Properties predicted by machine learning for known or invented materials (not calculations)

ML-r2SCAN shifted to the HSE06 gap + SOC gives tritin octafluoride [P21/c] a threshold energy for direct absorption of 1 per micrometer of 4.5 eV.
ML-r2SCAN+rVV10 shifted to the HSE06 gap predicts that lead zinc fluoride (PbZnF4) [Pnma] has a threshold energy for direct absorption of 1 per micrometer of 6.2 eV.
ML-r2SCAN shifted to the HSE06 gap + SOC gives As3ScS6 [P21/m] a threshold energy for direct absorption of 1 per micrometer of 1.4 eV.
ML-r2SCAN+rVV10 shifted to the HSE06 gap gives thallium barium telluride (Tl2BaTe2) [R-3m] a threshold energy for direct absorption of 1 per micrometer of 2.2 eV.